Please note that all values here are machine-learned estimates of the indicated method's results, not actual calculations or measurements. Some random noise has been added.

The ML-r2SCAN value of the energy of segregation (dopant at the optimal interface site minus dopant in the semiconductor) for a single Sb atom replacing Si placed at the Ti (hcp)-on-SiGe (110) interface (remark: an idealized interface) is -1.7 eV.
With exchange and correlation described by ML-r2SCAN, the segregation energy per dopant atom for the Er/Si (111) interface with a single Ga atom replacing Si (remark: an idealized interface) is -0.85 eV.
The ML-r2SCAN result for the interfacial dopant segregation energy of a single Cr interstitial at the CoSi₂/Si (111) interface (remark: an idealized interface) is -2.9 eV.
With the ML-r2SCAN functional, the segregation energy (best interface site versus semiconductor bulk, negative values favour pile-up) for one N atom in an interstitial position at the buried interface of YPb₂-covered Si (100) (remark: an idealized interface) works out to -2.87 eV.
For a single Au interstitial at the interface of Si (100) with an overlayer of Cu (remark: an idealized interface), ML-r2SCAN gives the segregation energy (energy change on moving the dopant from inside the semiconductor to its most stable interface site) as -2.26 eV.
Our ML-r2SCAN estimate of the segregation energy (final minus initial energy as the dopant leaves the semiconductor interior for the best interface site) for substitutional Te sitting between the a-Ta₀.₈B₀.₂O₂.₃ film and the Si₃Ge (001) surface (remark: an idealized interface; a learned potential made the glass) is -1.28 eV.
In the case of the Be-on-Si substitution at the GdSi₂/Si (100) interface (remark: an idealized interface), the dopant segregation energy from ML-r2SCAN is about -1.8 eV.
The value we adopt for the ML-r2SCAN bulk-to-interface transfer energy (dopant energy at the best interface site minus that in the semiconductor) of the Pd_i defect in the interfacial region of Sb (arsenic type)/Si (100) (remark: an idealized interface) is -0.8 eV.
The ML-r2SCAN value of the minimum segregation energy (interface minus semiconductor interior, at the most favourable site) for an interface between TiSi₂ and Ge (100) containing an extra Au atom between lattice sites (remark: an idealized interface) is -3.0 eV.
In this work, the interface segregation energy (referenced to the dopant inside the semiconductor, negative if the best interface site attracts it) for an interstitial S atom where CoSi₂ meets Ge (111) (remark: an idealized interface) at the ML-r2SCAN level is -1.51 eV.
What does ML-r2SCAN give for the best-site segregation energy of the NiGe/SiGe (110) heterointerface hosting a substitutional B atom (remark: an idealized interface)? about -1.1 eV.
